Wherever a method is named below, the value is a machine-learned estimate of what it would give, not a calculation or measurement. Some random noise has been added.

[ML-predicted r²SCAN] The segregation energy (energy change on moving the dopant from inside the semiconductor to its most stable interface site) for one Te atom in place of a host Si atom in the interfacial region of CoSi$_{2}$/Si(110) (remark: an idealized interface) is about -1.75 eV.
For a system consisting of N on a host lattice site in the interfacial region of RuO$_{2}$/Si(110) (remark: an idealized interface), the ML-predicted r²SCAN energy of segregation (dopant at the optimal interface site minus dopant in the semiconductor) is about -3.4 eV.
[ML-predicted r2SCAN+rVV10] The relaxed work of separation for a film of V(110) on Y$_{2}$O$_{3}$(110) (bixbyite structure) with a sheet density of 1.0e15 Mg atoms per cm² at the interface (remark: this method failed a lab check: a work of adhesion's change between two substrates) is 1.34 J/m².
Our ML-predicted HSE estimate of the total binding energy for a vacancy whose nearest neighbours include one Mg and two Ga in diamond-cubic Ge (Fd-3m) (remark: all defects neutral) is about 3.1 eV.
The ML-predicted r²SCAN dopant segregation energy (best interface site relative to the semiconductor interior, negative if the interface is preferred) for an interface between WB and Si(110) containing an interstitial Mo atom (remark: an idealized interface) is about -2.7 eV.
For a Sc–vacancy defect pair (Sc<sub>i</sub>–v<sub>Zn</sub>) in wurtzite zinc monoxide (P6<sub>3</sub>mc, no. 186), the ML-predicted HSE binding energy E<sub>b</sub> (energy cost of separating the pair) for neutral pair from neutral constituents is 7.4 eV.
Our ML-predicted HSE estimate of the complex binding energy (neutral defects, energy released on pairing) for the (Pd_i–S_i) defect complex in zinc-blende Si0.5Ge0.5 (ordered alloy structure) is 1.0 eV.
The ML-predicted HSE functional places the pair binding energy (neutral pair from neutral constituents, isolated defects minus complex) for the Cu(i)–Vac(O) center in tetragonal TiSrO3 (I4/mcm, No. 140) at 1.2 eV.
The ML-predicted HSE number for the binding energy (positive if they attract) (between neutral defects) of the aluminum-niobium pair (Al$_{\mathrm{Si}}$–Nb$_{\mathrm{Ge}}$) in zinc blende Si$_{0.5}$Ge$_{0.5}$ (ordered alloy) is 0.64 eV.
Result for Al at a site normally held by Si at the interface that Si(001) forms with Li (remark: an idealized interface), ML-predicted r²SCAN level, dopant segregation energy: -1.50 eV.
The entry for a monovacancy with three Sb and one Se substituted in its first shell in silicon-I records the ML-predicted HSE vacancy-dopant cluster binding energy (amount by which the neutral cluster lies below all its isolated neutral parts) as about 7.2 eV.
